Task: estimate the ML-r2SCAN result for Mg4TeSe3 (space group P1, No. 1).
Answer: estimated band gap 3.02 eV

Q: What does ML-r2SCAN+rVV10 give for P21/m HfS3(001) on Fm-3m NaCl(100) (remark: this method failed a lab check)?
A: The work of separation is 0.24 J/m².

Q: What does ML-r2SCAN give for Ti and Mg on each other's sites in Ti3Mg3N (space group Fd-3m) (charge: 0)?
A: The energy to exchange two nearby atoms is 1.28 eV.

Task: estimate the ML-r2SCAN+rVV10 with HSE06 band edges result for I-42d ZnSiAs2(110) on Fd-3m Ge(100).
Answer: valence offset (film less substrate) -0.67 eV

Q: What does ML-r2SCAN+rVV10 give for ZnGeAs2(110) (I-42d) on C(111) (Fd-3m), fit 3 (remark: this method failed a lab check)?
A: The work of separation is 3.19 J/m².

Task: estimate the ML-r2SCAN+rVV10 with HSE06 band edges result for monolayer BiOCl on Re(10-10) (remark: this method failed a lab check).
Answer: electron barrier -0.33 eV

Task: estimate the ML-r2SCAN result for a (100)-oriented AlV7Zn12O31 surface (space group Pm, No. 6).
Answer: ionization potential 7.11 eV

Task: estimate the ML-r2SCAN with HSE06's shift result for amorphous N72Hf16Ti12 oxynitride with 7% N (remark: a learned potential made the glass; this method failed a lab check).
Answer: estimated Tauc gap 3.99 eV

Task: estimate the ML-HSE06 result for SnRu7Pb8F48 (space group Cmc2_1, No. 36).
Answer: estimated band gap 2.28 eV

Q: What does ML-r2SCAN with HSE06's shift give for glassy (ZrO2)0.851(Na2O)0.149 (remark: a learned potential made the glass; this method failed a lab check)?
A: The estimated Tauc gap is 5.23 eV.

Q: What does ML-r2SCAN give for Hf7SiSe16 (space group F-43m, No. 216)?
A: The static permittivity is 19.4.

Q: What does ML-r2SCAN and r2SCAN+rVV10 give for BeCdTe2 (space group P-4m2, No. 115)?
A: The electronic permittivity is 7.38.